Learned estimates of DFT results (not calculations):

Ti7Co3Ni9Ge2 (P4mm); ML-r2SCAN meta-GGA; formation energy per atom -0.42 eV per atom
KZnAs (P4/nmm); ML-r²SCAN and r²SCAN+rVV10; ion-clamped dielectric constant 7.79
Y2CS (Imma); ML-HSE06 hybrid DFT; predicted E_gap 0.11 eV
Nb2MgRh3 (Cmmm); ML-r2SCAN meta-GGA; formation energy per atom -0.48 eV per atom
Au3W5Ir2 (P4/mmm), (110)-oriented surface; ML-r2SCAN meta-GGA; work function φ 4.93 eV
Hf8Si11 (Imm2); ML-r2SCAN meta-GGA; plasma energy 2.84 eV
Zr (P6/mmm), dilute Ni solute; ML-r2SCAN meta-GGA; solution energy relative to the elemental solute 0.52 eV
Ag8Zn3Sc4ZrF28 (P1); ML-r2SCAN meta-GGA; bulk modulus B0 60 GPa